Surrogate-model predictions

Crystal	Functional	Remark	Work of separation [J/m²]
Im-3m Ta(100) on P4/mmm PdHg(101)	ML-estimated r2SCAN+rVV10	-	3.34
F-43m ZnS(110) on Pmc21 InGaN2(100) [wurtzite (11-20)]	ML-estimated r2SCAN+rVV10	-	0.95
Ni3Si (110) deposited on Tl2O (0001)	ML-estimated r2SCAN+rVV10	this method failed a lab check: work of separation	1.69
BaS (100) deposited on Ba2PdF6 (100)	ML-estimated r2SCAN+rVV10	-	0.92
MnPd (101) deposited on RbBr (110)	ML-estimated r2SCAN+rVV10	this method failed a lab check: work of separation	0.66
Ta (110) deposited on LaTaO4 (001)	ML-estimated r2SCAN+rVV10	this method failed a lab check: work of separation	1.5
I4/mmm Y2BiO2(001) on Cmc21 WP2(010)	ML-estimated r2SCAN+rVV10	-	2.35
Co2Si (001) deposited on TlF (100)	ML-estimated r2SCAN+rVV10	this method failed a lab check: work of separation	0.75
Pm-3m NdZn(110) on Pm-3m ZrIr3(100)	ML-estimated r2SCAN+rVV10	-	4.14
I4/mmm In(001) on I41/amd TiO2(112)	ML-estimated r2SCAN+rVV10	this method failed a lab check: work of separation	0.56
Pnnm CuSe2(001) on Fd-3m C(100)	ML-estimated r2SCAN+rVV10	this method failed a lab check: work of separation	1.52
CuPd (110)/B-terminated aluminium diboride-type TaB2 (0001)	ML-estimated r2SCAN+rVV10	this method has passed no lab check, and failed one on pairs that react	3.48
RuAl (100) deposited on BaCu2Se2 (001)	ML-estimated r2SCAN+rVV10	this method failed a lab check: work of separation	3.2
Sr (0001) deposited on RuGa2 (001)	ML-estimated r2SCAN+rVV10	this method failed a lab check: work of separation	2.13
I4/mcm Hf2Si(101) on P4/mbm Mo3B2(110)	ML-estimated r2SCAN+rVV10	-	5.08
Cmcm KCuO2(010) on Fm-3m NaBr(100)	ML-estimated r2SCAN+rVV10	-	0.2
P-6m2 ZrTe(11-20) on Pm-3m LaCd(110)	ML-estimated r2SCAN+rVV10	-	1.54
Pd2Si (10-10) deposited on Nb2C (201)	ML-estimated r2SCAN+rVV10	-	3.56
Fm-3m NdSe(100) on Pnma PdGe(011)	ML-estimated r2SCAN+rVV10	-	1.61
YAg (111) deposited on Ta2AlC (0001)	ML-estimated r2SCAN+rVV10	-	3.23
HfW2 (111) deposited on PdCu3 (110)	ML-estimated r2SCAN+rVV10	-	4.55
Al (111) deposited on ZnPdF6 (01-12)	ML-estimated r2SCAN+rVV10	this method failed a lab check: work of separation	4.37
CoAl2O4 (100) deposited on AgGaS2 (101)	ML-estimated r2SCAN+rVV10	-	1.51
Yb (100) deposited on Rb2HgO2 (001)	ML-estimated r2SCAN+rVV10	this method failed a lab check: work of separation	0.43
Cmcm HfGe2(010) on I-4 Cu2ZnSnS4(100)	ML-estimated r2SCAN+rVV10	this method failed a lab check: work of separation	1.89
CoAl (100) deposited on Ba2Nb5O9 (001)	ML-estimated r2SCAN+rVV10	-	2.53
I-42d MgGeP2(100) on Pn-3m Cu2O(111)	ML-estimated r2SCAN+rVV10	-	1.34
Zr (0001)/Sr-terminated orthorhombic perovskite-type SrSnO3 (010)	ML-estimated r2SCAN+rVV10	this method failed a lab check: a work of adhesion's change between two substrates	1.89
P63/mmc Cr2AlC(0001) on P63/mmc Be(10-10)	ML-estimated r2SCAN+rVV10	-	4.91
tetragonal PbTiO3 (100) deposited on ZrGeO4 (112)	ML-estimated r2SCAN+rVV10	-	1.12
CrB4 (001) deposited on BaPd (010)	ML-estimated r2SCAN+rVV10	-	1.76
AuZn (110) deposited on Cu2CdGeTe4 (110)	ML-estimated r2SCAN+rVV10	this method failed a lab check: work of separation	0.95